SrCu₂GeS₄ [P3₂21], Pd_Sr, Δμ at the growth limit of lowest defect ΔHf; ML-r²SCAN with HSE06 band edges (remark: further charges may be stable); defect formation energy at mid-gap 1.4 eV
Li₂CdSnSe₄ [Pmn2₁], V_Se, Δμ at the growth limit of lowest defect ΔHf; ML-r²SCAN with HSE06 band edges (remark: further charges may be stable); defect formation energy at mid-gap 1.3 eV
SrBi₂Pa₂O₉ [Cmc2₁], Li_Sr, Δμ at the growth limit of lowest defect ΔHf; ML-r²SCAN with HSE06 band edges (remark: further charges may be stable); defect formation energy at mid-gap 0.6 eV
LiTaO₃ (lithium tantalate) [R3c], F_O, Δμ at the growth limit of lowest defect ΔHf; ML-r²SCAN with HSE06 band edges (remark: further charges may be stable); defect formation energy at mid-gap -1.1 eV